Predictions of a model fitted to DFT for materials that may not exist (not simulated directly):

Calculations on BaPtCoSn2 (P4/nmm) with ML-r²SCAN yield a reflectance (650 nm) of 58.0 %.
Calculations on Sc$_{6}$Sb$_{5}$Fe (Immm) with ML-r²SCAN yield a plasmonic quality −ε1/ε2 at 633 nm of 0.00.
With ML-r²SCAN, we obtain for YNiIn$_{2}$ (Cmmm) a Young's modulus of 106 GPa.
Calculations on Ti$_{2}$MoV$_{2}$B$_{6}$ (Cmmm) with ML-r²SCAN yield a mean interband ε2 from 800 to 2500 nm of 42.6.
With ML-r²SCAN, we obtain for La$_{2}$Ti$_{2}$O (P4/mmm) a permittivity at 633 nm (ε2) of 22.3.
Calculations on TlPbCrS$_{4}$ (R3) with ML-r²SCAN+rVV10 shifted to the HSE06 gap yield a refractive index at long wavelengths of 3.27.
With ML-r²SCAN, we obtain for BaFe$_{4}$Ga$_{8}$ (I4/mmm) an interband ε2 (5 eV) of 10.1.
With ML-r²SCAN, we obtain for Ho$_{2}$SiO$_{4}$(CN$_{2}$) (P$\bar{1}$) a vibrational free energy (600 K) of -13 meV/atom.
With ML-r²SCAN, we obtain for Sr$_{2}$CdNi$_{4}$Sn$_{3}$ (P$\bar{4}$m2) a highest plasma frequency of 4.46 eV.
Calculations on Nb3NiRu2 (Cmmm) with ML-r²SCAN yield a formation energy with spin-orbit coupling of -0.25 eV/atom.
With ML-r²SCAN, we obtain for Cu$_{4}$Au$_{3}$ (I4/mmm) a mean sound speed of 1.73 km/s.
With ML-r²SCAN shifted to the HSE06 gap, we obtain for SrCa$_{2}$Ga$_{2}$N$_{4}$ (Cm) an estimated onset above band gap of 0.110 eV.
With ML-r²SCAN, we obtain for AlGa$_{12}$Ni$_{4}$SnIr$_{4}$ (I$\bar{4}$2m) a plasmonic quality −ε1/ε2 at 633 nm of 0.04.
Calculations on CrTaS4 (Pmn21) with ML-r²SCAN+rVV10 yield an elastic constant (C66) of 53.9 GPa.
Calculations on amorphous Ti57Nb36Si7 oxide with ML-r²SCAN+rVV10 (remark: a learned potential made the glass) yield a mean coordination of the cations of 5.46.
Calculations on Y2CuSn4 (Amm2) with ML-r²SCAN yield a cohesive energy of 4.11 eV/atom.
With ML-r²SCAN, we obtain for C$_{7}$H$_{16}$N$_{2}$O$_{9}$ (P$\bar{3}$) (evaluated at temperature T = 300 K) a frequency below which heat is carried (90%) of 162 cm-1.
With ML-r²SCAN, we obtain for FePdRh$_{2}$ (I4/mmm) a highest plasma frequency of 5.29 eV.
With ML-r²SCAN, we obtain for Pt$_{5}$InBi (P4/mmm) a resistivity times mean free path along best axis of 26.1 ×10⁻¹⁶ Ω m².
With ML-r²SCAN, we obtain for Y8AlCoSb2Ru3 (Amm2) a lowest plasmon of 13.9 eV.
Calculations on KAt (Fm-3m) with ML-r²SCAN+rVV10 yield a vibrational free energy (100 K) of -0.7 meV/atom.
Calculations on tetragonal CuBSe$_{2}$(101)/monoclinic As$_{2}$Te$_{3}$(001) with ML-r²SCAN+rVV10 yield an interface dipole of 0.35 eV.
Calculations on MnTa$_{4}$O$_{12}$ (P1) with ML-r²SCAN+U yield a mean sound speed of 3.53 km/s.
With ML-r²SCAN, we obtain for Ni$_{6}$SO$_{2}$ (R3m) a lowest plasmon of 15.6 eV.